Learned estimates of DFT results for known or invented materials (not simulated directly):

Q: What does ML-r²SCAN give for La7ThSi8Au8 (space group P63/mmc)?
A: The predicted E_gap is 0.00 eV.